Machine-learning estimates, not calculations

Crystal & Theory & Separation work [J/m²] \\
\hline
cubic CoSi2 (110) with a tetragonal MoSi2 (001) overlayer & ML-estimated r2SCAN+rVV10 & 3.02 \\